Properties predicted by machine learning for possibly hypothetical materials

When amorphous Hf73Al18Ni9 oxide is calculated with ML-r²SCAN+rVV10 (remark: a learned potential made the glass), the formation energy per atom (E_form) is -3.5 eV per atom. When As3 Co3 Mn1 O14 (space group No. 9) is calculated with ML-HSE06, on the structure from r²SCAN+U, the ion-clamped dielectric constant from the HSE06 hybrid functional is 4.9.